Estimated by a model fitted to DFT

| compound | theory | remark | work of separation [J/m²] |
|---|---|---|---|
| Sr(001) bonded to MgF2(100) | estimated r²SCAN+rVV10 | this method failed a lab check: a work of adhesion's change between two substrates | 0.41 |
| Ti(0001) on B-ended ScB2(0001) (aluminium diboride structure) | estimated r²SCAN+rVV10 | this method has passed no lab check, and failed one on pairs that react | 7.07 |
| R-3m PdCoO2(0001) on I4/mmm Gd2BiO2(001) | estimated r²SCAN+rVV10 | - | 5.4 |
| LiOH(001) deposited on tetragonal ZrO2(001) | estimated r²SCAN+rVV10 | - | 0.74 |
| FeAl6(001) deposited on TiH2(101) | estimated r²SCAN+rVV10 | - | 1.83 |
| PdSb2(100) deposited on Al(100) | estimated r²SCAN+rVV10 | - | 1.29 |
| La2GeI2(0001) deposited on BaO(100) | estimated r²SCAN+rVV10 | - | 0.31 |
| GeSb2Te4(0001) deposited on HfS2(0001) | estimated r²SCAN+rVV10 | - | 0.25 |
| ZrW2(100) deposited on Ti3AlC2(0001) | estimated r²SCAN+rVV10 | - | 4.23 |
| Fm-3m ScB12(110) on P63/mmc Ti2GaN(10-10) | estimated r²SCAN+rVV10 | - | 2.63 |
| Tl(0001) bonded to CoSi2(111) | estimated r²SCAN+rVV10 | this method has passed no lab check, and failed one on pairs that react | 1.5 |
| P63/mmc Ru(10-11) on I41/a SrZnF4(101) | estimated r²SCAN+rVV10 | this method failed a lab check: work of separation | 1.12 |
| Pd4Se(100) deposited on Hf(0001) | estimated r²SCAN+rVV10 | - | 5.04 |
| Hf(10-10) deposited on PtSi(101) | estimated r²SCAN+rVV10 | - | 4.07 |
| WC(11-20) deposited on tetragonal MoO2(100) | estimated r²SCAN+rVV10 | - | 3.93 |
| AlN(10-10) deposited on LaP(100) | estimated r²SCAN+rVV10 | - | 1.11 |
| Ba2Bi2O5(100) deposited on CaUO4(01-12) | estimated r²SCAN+rVV10 | - | 0.72 |
| Ta3Al2C(100) deposited on Pt(100) | estimated r²SCAN+rVV10 | - | 5.54 |
| Pnma Bi2S3(100) on Pna21 ZnSiN2(010) | estimated r²SCAN+rVV10 | - | 0.65 |
| Nb(100) deposited on ZrSi2(021) | estimated r²SCAN+rVV10 | - | 3.99 |
| Al(100) deposited on Ni3S2(10-11) | estimated r²SCAN+rVV10 | - | 2.03 |
| P4/mmm CoPt(001) on P42/nmc ZrO2(101) | estimated r²SCAN+rVV10 | this method failed a lab check: work of separation | 1.83 |
| PdGe(111) deposited on WS2(0001) | estimated r²SCAN+rVV10 | this method failed a lab check: work of separation | 0.73 |
| NiSb(0001) deposited on K2PdCl4(100) | estimated r²SCAN+rVV10 | this method failed a lab check: work of separation | 1.11 |